formula	space group	theory	reflectance (λ = 650 nm) [%]
NiCu3Ga4Al4	R3m, #160	ML-r²SCAN	54
BaCa3AlIr	P21212, #18	ML-r²SCAN	54
Ba2AgS4Ge3	P-4m2, #115	ML-r²SCAN	28
ZnCu4Al2	I4132	ML-r²SCAN	64
TaSb2Se	C2/m	ML-r²SCAN	49
HfNbIr6	P4/mmm, #123	ML-r²SCAN	53
In3Ga2Sn2	C2/m	ML-r²SCAN	82
Ni3Zn2Al	Cm	ML-r²SCAN	61